Compound & Symmetry & System & Theory & Remark & Result \\
\hline
BiAgMg$_{3}$ & P2$_{1}$/m & - & ML-r2SCAN & - & ΔH$_{f}$ -0.15 eV/atom \\
Hg5Zn7S12 & P21 & - & ML-r2SCAN & - & G 24.3 GPa \\
SnRa$_{2}$ & Fm$\bar{3}$m & potassium atom occupying a radium lattice site, in the growth limit that most favours this defect & ML-r2SCAN with HSE06 band edges & further charges may be stable & defect formation energy E^f for a mid-gap Fermi level 0.37 eV \\
NbNa$_{7}$P$_{4}$ & Pmn2$_{1}$ & antisite niobium on the sodium sublattice & ML-r2SCAN with HSE06 band edges & further charges may be stable & E(0/-) - E$_{VBM}$ 1.88 eV \\
MoZn$_{3}$O$_{6}$ & P31m & oxygen vacancy diffusion, ion charge: -2, path: the easiest & ML-r2SCAN on a learned potential's paths & - & migration energy 0.81 eV \\
amorphous Si48Mg37Al15 oxide & - & - & ML-r2SCAN & a learned potential made the glass & energy of formation -2.96 eV/atom \\
Nb$_{15}$C$_{13}$ & Immm & - & ML-r2SCAN & - & predicted VBM–CBM gap 0.00 eV \\
VAg5Ir2F10 & P321 & - & ML-r2SCAN & without LO-TO splitting & highest phonon wavenumber at q = 0 (without LO–TO splitting) 536 cm^-1 \\
Ba3OSSe & P2_1/m & - & ML-r2SCAN+rVV10 & without LO-TO splitting & highest phonon wavenumber at q = 0 (without LO–TO splitting) 357 cm^-1 \\
P-3m1 Ge2Sb2Te5(0001) on F-43m TiNiSn(110), fit 2 & - & - & ML-r2SCAN+rVV10 with HSE06 band edges & - & E$_{v}$(film) - E$_{v}$(substrate) 0.32 eV \\
amorphous Ge$_{0.9}$Al$_{0.1}$N$_{1.3}$ on 4H-SiC & - & - & ML-r2SCAN with hybrid band edges & a learned potential made the glass; this method failed a lab check & conduction-edge offset (insulator relative to the semiconductor) -0.33 eV \\
HfBeS$_{3}$ & P4$_{2}$/mnm & temperature: 300 & ML-r2SCAN+rVV10 & - & directionally averaged lattice thermal conductivity κ$_{l}$ at 300 K for a monoisotopic composition (Peierls–Boltzmann equation, r2SCAN) 7.7 W m-1 K-1 \\
amorphous W oxynitride with 8% N & - & - & ML-r2SCAN+rVV10 & a learned potential made the glass & density 5.70 g/cm³ \\
amorphous Si83Sc17 oxide & - & - & ML-r2SCAN & a learned potential made the glass & energy of formation -3.02 eV/atom \\
Al$_{0.58}$La$_{0.27}$Si$_{0.09}$Ta$_{0.06}$O$_{1.6}$ glass & - & - & ML-r2SCAN & a learned potential made the glass & energy of formation -3.30 eV/atom \\
Ni$_{3}$CaSrO$_{5}$ & P3m1 & - & ML-r2SCAN & - & CBM effective mass 1.74 m0 \\
ordered InAs$_{0.5}$P$_{0.5}$ & P$\bar{4}$m2 & magnesium atom occupying an indium lattice site & ML-r2SCAN+rVV10 with HSE06 band edges & further charges may be stable & E(0/-) - E$_{VBM}$ 0.02 eV \\
Pt$_{2}$Co$_{8}$Ir & C2/m & - & ML-r2SCAN & - & ω$_{p}$ 4.96 eV \\
hafnium titanium zirconium oxynitride glass (Hf$_{0.75}$Ti$_{0.18}$Zr$_{0.07}$O$_{1.479}$N$_{0.347}$) & - & - & ML-r2SCAN+rVV10 & a learned potential made the glass & E 155 GPa \\
YIn$_{3}$ on top of AlP (110) & - & - & ML-r2SCAN & - & interface energy 0.61 J/m^2 \\
Zr3TeBr7 & P1 & - & ML-HSE06 & - & predicted VBM–CBM gap 1.06 eV \\
TiNa$_{8}$As$_{4}$ & Fd$\bar{3}$m & barium interstitial & an ML model of the study of a defect (r2SCAN, against HSE06's band edges) & further charges may be stable & defect formation energy at mid-gap under the most favorable growth conditions 1.48 eV \\
Bi$_{2}$Te$_{2}$Se & C2/c & native selenium interstitial, in the growth limit that most favours this defect & ML-r2SCAN+rVV10 with HSE06 band edges & further charges may be stable & defect formation energy E^f for a mid-gap Fermi level 1.18 eV \\
Pd$_{2}$Ta & Immm & (110) slab & ML-RPBE & - & RPBE E$_{ad}$(CO) -1.33 eV \\
Cr(110) on Pb-ended PbTiO3(100) (tetragonal perovskite structure) & - & - & ML-r2SCAN+rVV10 with HSE06 band edges & - & electron Schottky barrier 0.63 eV \\
Sb2SeS2 & P21/c & (100) surface, from the bulk band edges & ML-r2SCAN+rVV10 & - & E$_{vac}$ − E$_{VBM}$ 5.50 eV \\
Bi$_{2}$TeS$_{2}$ (2L) & - & - & ML-r2SCAN+rVV10 & this method failed a lab check & work of separation W$_{sep}$ 0.278 J/m^2 \\
C$_{5}$H$_{9}$CuNO$_{5}$ & P$\bar{1}$ & - & ML-r2SCAN & - & static ε$_{r}$ 4.47 \\
MgK$_{2}$Na$_{2}$P$_{2}$ & P1 & - & ML-HSE06 & - & predicted VBM–CBM gap 1.40 eV \\
Sn$_{3}$Cu$_{2}$O$_{8}$ & C2/m & (11$\bar{2}$) slab, from the bulk band edges & ML-HSE06 & - & E$_{vac}$ − E$_{VBM}$ 7.93 eV \\
monoclinic ZnAs$_{2}$ & - & silicon atom occupying an arsenic lattice site & ML-r2SCAN with HSE06 band edges & further charges may be stable & E(0/-) - E$_{VBM}$ 0.05 eV \\
Hf10H15NO & P21 & - & ML-r2SCAN+rVV10 & - & predicted VBM–CBM gap 0.00 eV \\